Rb2La10Tl5Cu3S25 (P21/c); ML-r²SCAN; vibrational free energy (600 K) -179 meV/atom
AgCuTe2F2 (Pmm2); ML-r2SCAN+rVV10; vibrational free energy (600 K) -190 meV/atom
TiLu2O5 (Pnma); ML-r²SCAN; vibrational free energy (600 K) -51 meV/atom
Co4AgS8 (F-43m); ML-r²SCAN; vibrational free energy (600 K) -105 meV/atom
SnHgAg2TeS3 (P-1); ML-r2SCAN+rVV10; vibrational free energy (600 K) -219 meV/atom
La2CuAlS5 (Pnma); ML-r²SCAN; vibrational free energy (600 K) -136 meV/atom
PdBF4 (P21/c); ML-r²SCAN; vibrational free energy (600 K) -66 meV/atom
Mo2CaSrN4O2 (R3); ML-r2SCAN+U; vibrational free energy (600 K) -46 meV/atom
Zn2ScSi (P4/mmm); ML-r²SCAN; vibrational free energy (600 K) -138 meV/atom
Al16Rh7Mo6 (Fm-3m); ML-r²SCAN; vibrational free energy (600 K) -97 meV/atom
Tb3TlB2S9 (Pna21); ML-r²SCAN; vibrational free energy (600 K) -119 meV/atom
Mo2Cd7Ba5O20 (P4mm); ML-r2SCAN+U; vibrational free energy (600 K) -107 meV/atom
RhCa2Ge3 (Cm); ML-r²SCAN; vibrational free energy (600 K) -167 meV/atom
AlInK2S4 (I-42m); ML-r²SCAN; vibrational free energy (600 K) -141 meV/atom
CoCaN3 (C2/m); ML-r²SCAN; vibrational free energy (600 K) -41 meV/atom
Fr2TiCl6 (Fm-3m); ML-r2SCAN+rVV10; vibrational free energy (600 K) -200 meV/atom
Ag6PbO4(SO4) (I41/amd); ML-r²SCAN; vibrational free energy (600 K) -115 meV/atom
SnSeS4 (P2/m); ML-r2SCAN+rVV10; vibrational free energy (600 K) -134 meV/atom
Sc2CaLi6SiF18 (P212121); ML-r²SCAN; vibrational free energy (600 K) -53 meV/atom
SnK2As2Se6 (P-3); ML-r2SCAN+rVV10; vibrational free energy (600 K) -205 meV/atom
NaAgO2F2 (I4/mmm); ML-r²SCAN; vibrational free energy (600 K) -136 meV/atom
AlNi4La2Ge3 (P-4m2); ML-r²SCAN; vibrational free energy (600 K) -161 meV/atom
Ga2InGdO6 (P2/m); ML-r²SCAN; vibrational free energy (600 K) -52 meV/atom
Na6Ca8O11 (P-1); ML-r²SCAN; vibrational free energy (600 K) -77 meV/atom